Surrogate-model predictions

When R-3c LaCuO3(01-12) on I41/a SrMoO4(001) is calculated with ML-estimated r2SCAN+rVV10 (remark: this method failed a lab check: work of separation), the work of separation per unit area is 1.09 J m⁻².